Estimates from a network trained on simulations for materials that may not exist

Calculations on Ca2ZnSb2 (Cmc2_1, No. 36) with ML-GW (G0W0@r2SCAN) yield an estimated direct band gap of 1.2 eV.
With ML-HSE06, we obtain for Na5Zn2S4Br (I4mm, No. 107) an estimated direct band gap of 3.6 eV.
With ML-GW (G0W0@r2SCAN), we obtain for Y2MgCd3As2O12 (P2) an estimated direct band gap of 4.3 eV.
Calculations on C15H9Br2NO3 (P-1, No. 2) with ML-r2SCAN+rVV10 yield an estimated direct band gap of 2.3 eV.
With ML-r2SCAN, we obtain for MgZnGaPN4 (Imm2) an estimated direct band gap of 3.2 eV.
With ML-HSE06, we obtain for Rb2CaCdF6 (P4/mcc, No. 124) an estimated direct band gap of 7.0 eV.
Calculations on La2GaSbO7 (Imma, No. 74) with ML-r2SCAN yield an estimated direct band gap of 3.0 eV.
With ML-HSE06, we obtain for Ho6Pu2Th3O20 (P-1, No. 2) (remark: 4f levels left out) an estimated direct band gap of 2.4 eV.
Calculations on HfSi8N12 (P21/m) with ML-r2SCAN yield an estimated direct band gap of 3.0 eV.
With ML-r2SCAN+U, we obtain for LiCa3FeO6 (R-3c, No. 167) an estimated direct band gap of 1.9 eV.
With ML-r2SCAN, we obtain for PbFePa2O8 (P1, No. 1) an estimated direct band gap of 0.5 eV.
Calculations on ordered SrTe0.75S0.25 (Pmmm, No. 47) with ML-r2SCAN+rVV10 yield an estimated direct band gap of 2.1 eV.